Machine-learning estimates, not calculations

{"formula": "Fm-3m Ag(110) on Fm-3m BaF2(111)", "xc": "ML-estimated r²SCAN+rVV10", "remark": "this method failed a lab check: work of separation", "work of interfacial separation [J/m2]": 0.44}
{"formula": "R-3m Ba2PCl(10-14) on a F-43m silver iodide (100) substrate", "xc": "ML-estimated r²SCAN+rVV10", "work of interfacial separation [J/m2]": 0.72}
{"formula": "Fm-3m cobalt(100) on an Im-3m vanadium(100) substrate", "xc": "ML-estimated r²SCAN+rVV10", "work of interfacial separation [J/m2]": 4.54}
{"formula": "Im-3m tantalum(111) on a P63/mmc thallium(0001) substrate", "xc": "ML-estimated r²SCAN+rVV10", "work of interfacial separation [J/m2]": 2.28}
{"formula": "Fm-3m yttrium dodecaboride (110) on a Fm-3m cesium hexachloroplatinate (110) substrate", "xc": "ML-estimated r²SCAN+rVV10", "remark": "this method failed a lab check: work of separation", "work of interfacial separation [J/m2]": 1.31}
{"formula": "Fm-3m cesium hexachloroplumbate(IV) (110) on a F-43m ZrCoBi(110) substrate", "xc": "ML-estimated r²SCAN+rVV10", "work of interfacial separation [J/m2]": 1.86}
{"formula": "P63/mmc tantalum disulfide (0001) on a P63mc cadmium bromide (0001) substrate", "xc": "ML-estimated r²SCAN+rVV10", "remark": "this method failed a lab check: work of separation", "work of interfacial separation [J/m2]": 0.21}
{"formula": "P4/mmm CoPt(001) on a C2/c Bi2Se3O10(110) substrate", "xc": "ML-estimated r²SCAN+rVV10", "remark": "this method failed a lab check: work of separation", "work of interfacial separation [J/m2]": 2.1}
{"formula": "Pm-3n Mo3Ga(100) on a F-43m NiMnSb(111) substrate", "xc": "ML-estimated r²SCAN+rVV10", "work of interfacial separation [J/m2]": 3.8}
{"formula": "P42/mnm MoO2(001) on Fd-3m LaNi2(100)", "xc": "ML-estimated r²SCAN+rVV10", "work of interfacial separation [J/m2]": 2.7}
{"formula": "Fm-3m tantalum nitride (100) on a Fm-3m cobalt(II) oxide (100) substrate", "xc": "ML-estimated r²SCAN+rVV10", "remark": "this method failed a lab check: work of separation", "work of interfacial separation [J/m2]": 2.27}
{"formula": "Fd-3m LiZn(111) on a Fm-3m ytterbium(111) substrate", "xc": "ML-estimated r²SCAN+rVV10", "work of interfacial separation [J/m2]": 1.29}
{"formula": "I4/mmm diplatinum silicide (112) on a P-6m2 molybdenum phosphide (10-11) substrate", "xc": "ML-estimated r²SCAN+rVV10", "work of interfacial separation [J/m2]": 3.19}
{"formula": "F-43m beryllium telluride (111)B on a P-3m1 calcium iodide (0001) substrate", "xc": "ML-estimated r²SCAN+rVV10", "work of interfacial separation [J/m2]": 0.12}
{"formula": "P4/mmm TiAlN2(001) [rock salt (100)] on Pm-3m SrTiO3(100)", "xc": "ML-estimated r²SCAN+rVV10", "remark": "this method failed a lab check: work of separation", "work of interfacial separation [J/m2]": 2.15}
{"formula": "I-42d zinc cyanamide (110) on a P3121 beryllium fluoride (10-10) substrate", "xc": "ML-estimated r²SCAN+rVV10", "work of interfacial separation [J/m2]": 0.77}